Task: estimate the ML-r2SCAN result for trigonal Ga2 Mg1 Ni2 Zr1 (#164).
Answer: volume 15.2 Å³/atom

Task: estimate the ML-r²SCAN+rVV10 result for monoclinic Ca2 Cd2 Sb4 Sn1 (#12).
Answer: volume 28.8 Å³/atom

Task: estimate the ML-HSEsol result for cubic Ca1 Ni15 Te16 (#229).
Answer: volume 19.8 Å³/atom

Q: What does ML-r2SCAN give for Ba5Mg2Zn2Cu (Pm-3m)?
A: The volume is 37.7 Å³/atom.

Task: estimate the ML-r2SCAN result for monoclinic Cu1 O1 S1 Sc1 (#14).
Answer: volume 14.2 Å³/atom

Task: estimate the ML-r2SCAN result for monoclinic B4 Hg1 O13 Si1 W2 (#6).
Answer: volume 12.6 Å³/atom

Task: estimate the ML-r2SCAN result for tetragonal Cs2 N1 Zn4 (#141).
Answer: volume 28.3 Å³/atom

Q: What does ML-r2SCAN give for Cu3AuIn (Cmce)?
A: The volume is 14.9 Å³/atom.

Q: What does ML-r²SCANh give for triclinic H4 Li1 Mn1 O14 P4 (#2)?
A: The volume is 10.6 Å³/atom.

Q: What does ML-r²SCAN+U give for monoclinic Ba2 Ni1 O6 Pa1 (#12)?
A: The volume is 14.7 Å³/atom.

Q: What does ML-r2SCAN give for monoclinic Al1 N5 Zr3 (#8)?
A: The volume is 12.7 Å³/atom.

Q: What does ML-r²SCAN+rVV10 give for tetragonal ordered Al1.5In0.375Ga0.125Se0.75S2.25 (#115)?
A: The volume is 22.4 Å³/atom.